All results below come from a machine-learned surrogate that estimates what the named method would give; none is a calculation or measurement. Some random noise has been added.

For a system consisting of the C interstitial and Te substituting for Si in adjacent positions in the silicon lattice (remark: all defects neutral), the ML-predicted HSE06 defect-defect binding energy is about 0.6 eV.
We report the ML-predicted HSE06 pair stabilization energy (energy saved by combining two neutral defects into a neutral complex) for the 1NN complex of one Ge atom in place of a host Hf atom with Au substituting for Zr in Hf0.5Zr0.5O2 in hafnia's polar orthorhombic form, with Hf and Zr in alternate (001) planes as 0.0 eV.
This section concerns Au(001) bonded to HfO2(-111) (baddeleyite structure) with B at a coverage of 0.70 ML in between (remark: not checked against measurements), whose film-substrate work of separation (including relaxation, with the impurity remaining on the surface where it is more stable) in ML-predicted r2SCAN is about 1.2 J/m².
The ML-predicted HSE06 prediction for the pairwise binding energy of an interstitial Pt atom adjacent to the La-on-Ge substitution in SiGe, ordered as zinc blende (the real alloy is random) (remark: all defects neutral) is 2.8 eV.
For the Na_Ge substitutional defect as a nearest neighbour of a single S interstitial in SiGe, ordered as zinc blende (the real alloy is random), we find the ML-predicted HSE06 defect-pair binding energy (all species neutral, positive for attraction) to be 2.74 eV.
Density functional theory with ML-predicted HSE06 puts the defect-pair binding energy for a pair of adjacent defects in rutile TiO2 comprising the Mn interstitial and Mo at a site normally held by Ti (remark: all defects neutral) at 2.5 eV.
The relaxed film-substrate work of separation that ML-predicted r2SCAN assigns to a layer of Nb(110) on a substrate of Ti-ended Ti2AlN(0001) (211 MAX structure) with 2.6 atoms/nm² of B sandwiched between them (remark: not checked against measurements) is 4.8 J/m2.
Checked the ML-predicted r2SCAN work of adhesion (energy per area to part the interface into relaxed surfaces, leaving the impurity where the energy is lower) for Ru(0001) deposited over O at an areal density of 4.2 nm^-2 on Pd-ended PdCoO2(0001) (delafossite structure) (remark: not checked against measurements) and got 3.1 J/m2.
Based on ML-predicted r2SCAN, the segregation energy (best interface site versus semiconductor bulk, negative values favour pile-up) for a single Mn interstitial where ScGe meets Si(001) (remark: an idealized interface) is estimated at -2.1 eV.
Q: What is the ML-predicted r2SCAN segregation energy (negative when the best interface site is more stable than a site inside the semiconductor) for Ga on the Si sublattice at the interface of Si(110) with an overlayer of NbIr (remark: an idealized interface)? A: -0.87 eV.
In ML-predicted HSE06, the binding energy (separated minus paired, all defects neutral) associated with P occupying one O site and a vacancy left by a missing O atom side by side in β-Ga2O3 is 1.6 eV.
With ML-predicted HSE06, the pair binding strength (energy by which the neutral pair lies below its separate neutral constituents) for the Sn_Ge substitutional defect adjacent to one Ag atom in place of a host Ge atom in SiGe is about -0.4 eV.
[ML-predicted HSE06] The neutral binding energy (referenced to the two isolated neutral defects, positive if pairing is favoured) for a single Te vacancy and Ca occupying one Cd site in adjacent positions in the CdTe lattice is about 0.38 eV.
